Within ML-r2SCAN+U, a neutral O-site vacancy in BiGa₇Nb₈O₃₂ in #162 (oxygen chemical potential at its upper limit) is found to have a formation energy of 4.70 eV.

Ta alloyed with Ni (T = 550 K) was studied in ML-r2SCAN, where its free energy of segregation to grain boundaries equals -1.31 eV.

Ba5V3O13 in P21 was studied in ML-r2SCAN+U, where its estimated band gap equals 2.07 eV.

the rhombohedral ZnGeO₃(0001)/rhombohedral TlSbTe₂(0001) heterojunction was studied in ML-r2SCAN+rVV10 with HSE06 band edges, where its valence offset (film less substrate) equals -3.20 eV.